Compound, Theory, Unrelaxed work of adhesion [J/m^2]
monolayer BiOI on In(001), ML-r2SCAN+rVV10, 0.30